Estimates, from a fitted model

For each compound: ML-estimated C11 [GPa]; ML-estimated formation enthalpy [eV/at.]; ML-estimated volume per atom [Å³]; ML-estimated highest phonon frequency [wavenumbers]; ML-estimated shear modulus [GPa]
hexagonal ZnCo4Zr (P6/mmm): 227 -0.28 13.15 310 66
I0.9Co0.1: 17.2 -0.12 42.3 225 5.3
Fe0.85Ni0.15: 200 0.00 11.89 310 68
rhombohedral Os2Sr6ON6 (R-3): 128 -1.05 18.02 829 39.7
Cu3Ba2Rb2F12: 74 -2.87 15.27 555 22.1
Ga0.94Ag0.06: 90 -0.04 18.81 217 26.4
Zn0.89Cu0.11O: 197 -1.69 11.83 605 41.3
TiGaCo: 234 -0.49 13.91 305 71
Y0.8Er0.2S: 227 -2.29 20.7 309 48.4
K4CeBrCl6: 36.9 -2.38 32.2 243 9.3
Y0.4Cr0.6S: 130 -1.48 18.57 355 38.8
Fe0.28Ni1.72: 247 -0.07 11.04 304 84
Be4NiIn: 246 -0.14 10.33 671 84
Eu3Fe2Ge3O12: 204 -2.47 13.03 794 51
rhombohedral Fe0.6Mg0.361Co0.019Mn0.02CO3 (R-3c): 240 -1.84 9.76 1462 51
Mo3Sb3.87Te3.13: 166 -0.21 23.2 269 58
cubic BiNb (Fm-3m): 163 -0.05 22.8 191 43.5
Zr2LuPO8: 340 -3.54 11.58 985 73
CoRh3: 354 0.01 13.24 235 124
MgAs2: 51 -0.41 23.9 313 19.6
SeF6 (selenium hexafluoride): 8.9 -1.62 14.77 836 4.27
CsCd0.01Ni0.99Cl3: 35.6 -1.60 26.1 319 9.9
Sm8Ba16B6H4O3: 46.2 -0.73 31.5 631 14.6
CoRb3B6O12: 123 -2.48 13.09 1487 26.8